# ML estimates for materials that may not exist

When amorphous SiAlTaOxNy (Si:Al:Ta = 60:30:10, O:N = 80:20) is calculated with an ML model of a learned potential, the density is 3.2 g/cm³.
We ran ML-r²SCAN on Ti9CrGa42Pd9Pt7 (space group R3m) and found that its energy of formation is -0.5 eV per atom.